Approximate values: calculated results with some random noise added.

What does approximate DFT (r2SCAN) give for the metastable transition level above valence band (0/-1) of a nearest-neighbor $\mathrm{N_{O}}$–$\mathrm{N_{O}}$ pair in anatase titania (remark: a level of N_O–N_O may be missing)? about 2.7 eV.
Next is As on N's site next to Sc on Ga's site in wurtzite GaN (P63mc), where approximate hybrid DFT (HSE06) puts the binding energy (positive if they attract) (As_N(+1) + Sc_Ga(0) + h⁺ → As_N–Sc_Ga(+2)) at 0.17 eV.
Based on approximate PBE0, the binding energy (positive if they attract) (Lu_Hf(-1) + Ti_Hf(0) → Lu_Hf–Ti_Hf(-1)) for a nearest-neighbor $\mathrm{Lu_{Hf}}$–$\mathrm{Ti_{Hf}}$ pair in monoclinic hafnium dioxide is estimated at 0.1 eV.
Turning to a nearest-neighbor $\mathrm{C_{N}}$–$\mathrm{S_{N}}$ pair in wurtzite aluminium nitride (P6$_3$mc, no. 186), the approximate DFT (r2SCAN) transition level above valence band (+1/0) amounts to 1.14 eV.
What does approximate DFT (r2SCAN) give for the top of the highest hop in which the guest moves of N-vacancy-assisted migration of N-site C in zinc-blende boron nitride (F-43m, no. 216, q = 0)? 6.87 eV.
In this work, the binding energy (positive if they attract) (Sr_Zr(-2) + Ti_Zr(0) → Sr_Zr–Ti_Zr(-2)) for a nearest-neighbor $\mathrm{Sr_{Zr}}$–$\mathrm{Ti_{Zr}}$ pair in monoclinic zirconium oxide at the approximate hybrid DFT (HSE06) level is 0.77 eV.
This section concerns the β-AlGaO$_3$/β-Al$_{0.25}$In$_{0.25}$Ga$_{1.5}$O$_3$ interface, coherently strained to (010)-oriented β-Ga$_2$O$_3$ (remark: this method failed a lab check: barrier for holes), whose hole barrier from the first layer into the second in approximate dielectric-dependent hybrid with spin–orbit coupling is about -0.07 eV.
Approximate hybrid DFT (HSE06) predicts the partition energy (inside In0.5Ga0.5As less inside InP) for Ge replacing Ga or In at the interface of In$_{0.5}$Ga$_{0.5}$As grown on InP(001) (1.43×10¹⁴/cm²) to be about -0.2 eV.
For a nearest-neighbor $\mathrm{Nb_{Hf}}$–$\mathrm{Zr_{Hf}}$ pair in m-hafnium dioxide, we find the approximate hybrid DFT (HSE06) binding energy (positive if they attract) (Nb_Hf(0) + Zr_Hf(0) → Nb_Hf–Zr_Hf(0)) to be -0.29 eV.
Going by approximate hybrid DFT (HSE06), the conduction band offset (Al0.5Ga0.5As less GaAs) for the interface of Al0.5Ga0.5As on GaAs(001) should be about 0.2 eV.
Using approximate hybrid DFT (HSE06), we find that the top of the highest hop in which the guest moves for Y-vacancy-assisted migration of Y-site Zr in bixbyite yttrium(III) oxide (Ia-3, no. 206, q = -2) is about 2.85 eV.
Density functional theory with approximate PBE0 puts the transition level above valence band (+1/0) for Ga on Al's site in alpha-Al2O3 (R-3c) at 0.2 eV.
Note on B replacing Al or In at the interface of In$_{0.5}$Al$_{0.5}$As grown on InP(001) (1.43×10¹⁴/cm²): segregation energy (from the interior of InP) with approximate DFT (r2SCAN) is about -0.05 eV.
Property: transition level above valence band (-1/-2); system: a nearest-neighbor $\mathrm{C_{S}}$–$\mathrm{Nb_{W}}$ pair in 2H-tungsten disulphide; approximate DFT (r2SCAN) value: about 0.78 eV.
For reference, the approximate hybrid DFT (HSE06) segregation energy (from the interior of Ge) for interstitial F at the Ge/Si(001) interface (1.69×10¹⁴/cm²) is about -0.16 eV.
